Estimates for ideal, clean interfaces

ThGe(100) (Fm-3m)/In(001) (I4/mmm) by estimated r²SCAN+rVV10 => W_sep 1.27 J m-2
Pm-3m Sc3InN(100) on Fm-3m YP(100) by estimated r²SCAN+rVV10 => W_sep 1.51 J m-2
I-42m Cu2HgGeS4(001) on Fm-3m CaF2(110) by estimated r²SCAN+rVV10 => W_sep 0.43 J m-2
I-4 Cu2ZnSnS4(100) on I-42d CaGeN2(001) by estimated r²SCAN+rVV10 => W_sep 1.51 J m-2
Fm-3m LaN(100) on F-43m AlSb(110) by estimated r²SCAN+rVV10 => W_sep 0.99 J m-2
BaCu4S3(011) (Cmcm)/Au2O3(110) (Fdd2) by estimated r²SCAN+rVV10 => W_sep 2.61 J m-2
ScNi2(100) (Fd-3m)/Ca2Sn(100) (Pnma) by estimated r²SCAN+rVV10 (remark: this method failed a lab check: work of separation) => W_sep 2.01 J m-2
PtSn(10-11) (P6_3/mmc)/Ti3AlC(100) (Pm-3m) by estimated r²SCAN+rVV10 => W_sep 3.76 J m-2
Fddd TiGe2(111) on I4/mcm Ni2B(101) by estimated r²SCAN+rVV10 => W_sep 3.4 J m-2
Ta2O5(111) covered by La(111) by estimated r²SCAN+rVV10 (remark: this method failed a lab check: a work of adhesion's change between two substrates) => W_sep 2.04 J m-2
Ag3Sn(001) (Pmmn)/KHoS2(10-11) (R-3m) by estimated r²SCAN+rVV10 (remark: this method failed a lab check: work of separation) => W_sep 0.63 J m-2
Fm-3m NaBr(100) on I4/mmm Rb2CaH4(001) by estimated r²SCAN+rVV10 => W_sep 0.19 J m-2
Ti-terminated CaTiO3(010) covered by Ni(001) by estimated r²SCAN+rVV10 (remark: this method failed a lab check: a work of adhesion's change between two substrates) => W_sep 1.79 J m-2
PtSi(210) covered by CuZn(110) by estimated r²SCAN+rVV10 (remark: this method has passed no lab check, and failed one on pairs that react) => W_sep 2.38 J m-2
AcOBr(001) (P4/nmm)/In4Se3(010) (Pnnm) by estimated r²SCAN+rVV10 => W_sep 0.22 J m-2
TaSi2(10-10) (P6_422)/KBr(110) (Fm-3m) by estimated r²SCAN+rVV10 (remark: this method failed a lab check: work of separation) => W_sep 0.97 J m-2
Nb3Au(100) (Pm-3n)/Y2C3(100) (I-43d) by estimated r²SCAN+rVV10 => W_sep 2.69 J m-2
Co2FeGa(100) (Fm-3m)/V3Si(100) (Pm-3n) by estimated r²SCAN+rVV10 => W_sep 4.56 J m-2
Rb2O(111) (Fm-3m)/KSmS2(0001) (R-3m) by estimated r²SCAN+rVV10 => W_sep 0.59 J m-2
CuMnAs(100) (P4/nmm)/MgAu(100) (Pm-3m) by estimated r²SCAN+rVV10 => W_sep 2 J m-2
PrB6(111) (Pm-3m)/CaMg2As2(0001) (P-3m1) by estimated r²SCAN+rVV10 (remark: this method failed a lab check: work of separation) => W_sep 0.77 J m-2
ZrC(100) (Fm-3m)/KBiS2(11-20) (R-3m) by estimated r²SCAN+rVV10 (remark: this method failed a lab check: work of separation) => W_sep 0.65 J m-2
Pt2Ge(11-21) (P-62m)/ZrSi(001) (Cmcm) by estimated r²SCAN+rVV10 => W_sep 3.65 J m-2
I41md NbAs(001) on Fm-3m SrCl2(111) by estimated r²SCAN+rVV10 (remark: this method failed a lab check: work of separation) => W_sep 0.71 J m-2